Rough figures, taken from calculations and perturbed at random

- bixbyite Sc2O3, As_i in charge state -1: approximate r2SCAN migration barrier (in all three dimensions) 1.48 eV
- wurtzite GaN (P63mc), Li on Ga's site next to Sc on Ga's site: approximate HSE06 E_B (neutral) 0.79 eV